These calculated values have been blurred a little, so none is exact

{"compound": "monoclinic HfO2", "space_group": "P21/c", "system": "N on O's site next to interstitial Li", "method": "approximate HSE06", "remark": "N_O–Li_i(+5) may not be converged", "transition level above valence band (+5/+3) [eV]": 1.25}
{"compound": "alpha-Al2O3", "space_group": "R-3c", "system": "Si on Al's site next to a vacancy of O", "method": "approximate HSE06", "remark": "Si_Al–v_O can rearrange into a lower defect", "transition level above valence band (+3/+2) [eV]": 2.95}
{"compound": "α-quartz silicon dioxide", "system": "F at the O position paired with Mg at the Si position (FO–MgSi)", "method": "approximate HSE06", "remark": "the host may rearrange around F_O–Mg_Si(+1)", "transition level above valence band (+1/0) [eV]": 1.37}
{"compound": "4H-carborundum", "system": "diffusion of the Bi_Si-Vac_Si complex, doubly negative, unpaired electrons: 1", "method": "approximate r²SCAN", "migration barrier (within the (0 0 1) plane) [eV]": 3.46}
{"compound": "diamond cubic Si", "space_group": "Fd-3m", "system": "interstitial C next to interstitial O", "method": "approximate HSE06", "transition level above valence band (+1/0) [eV]": 0.67}
{"compound": "wurtzite GaN", "space_group": "P63mc", "system": "C on N's site next to Li on Ga's site", "method": "approximate HSE06", "remark": "C_N–Li_Ga(+3) can rearrange into a lower defect; C_N–Li_Ga can rearrange into a lower defect; the host may rearrange around C_N(+3)", "binding energy (positive if they attract) (C_N(+3) + Li_Ga(0) → C_N–Li_Ga(+3)) [eV]": 5.79}
{"compound": "c-boron nitride", "system": "C at the B position paired with Mg at the B position (CB–MgB)", "method": "approximate HSE06", "binding energy (positive if they attract) (C_B(+1) + Mg_B(0) → C_B–Mg_B(+1)) [eV]": 0.51}
{"compound": "monoclinic ZrO2", "space_group": "P21/c", "system": "La on Zr's site next to N on O's site", "method": "approximate HSE06", "binding energy (positive if they attract) (La_Zr(-1) + N_O(+2) → La_Zr–N_O(+1)) [eV]": 0.51}
{"compound": "beta-gallia", "system": "Ca at the Ga position paired with a Li interstitial (Ca_Ga–Li_i)", "method": "approximate HSE06", "binding energy (positive if they attract) (Fermi level at the conduction band's bottom) [eV]": 0.41}
{"compound": "diamond (carbon)", "system": "interstitial C paired with a H interstitial (C_i–H_i)", "method": "approximate HSE06", "binding energy (positive if they attract) (Fermi level at the conduction band's bottom) [eV]": 2.71}